formula & symmetry & case & method & result \\
\hline
cesium calcium cadmium bromide Cs₃Ca₂CdBr₉ & P-3m1, #164 & - & ML-r2SCAN+rVV10 & maximum ωLO(Γ) 260 cm^-1 \\
Mg14ZrIn & Amm2 & - & ML-r²SCAN & average interband ε₂ between 800 and 2500 nm 74.1 \\
calcium rhodium silicide Ca₂Rh₃Si₅ & Ibam, #72 & - & ML-r²SCAN & R(450 nm) 40.6 % \\
Cu3Mn2Ta2O12 & Pn-3 & - & ML-r2SCAN+U & κL,min 1.81 W/(m·K) \\
potassium silver telluride K₄AgTe₃ & I4/mcm, #140 & - & ML-r2SCAN+rVV10 & Fermi velocity vF (rms) 3.31 ×10⁵ m/s \\
F-43m AlP(110)/Fm-3m GeTe(100) junction & - & - & ML-r2SCAN+rVV10 with HSE06 band edges & CBM of AlP relative to GeTe 0.45 eV \\
Sr3In5Ag3Te9S3 & P21/m & - & ML-r2SCAN+rVV10 & predicted hydrostatic deformation potential of the lowest direct gap (dE/d ln V) -0.79 eV \\
CuCo4GaSe8 & F-43m & at 300 K & ML-r²SCAN & four-phonon scattering as a percentage of all scattering of heat-carrying phonons 4.17 \\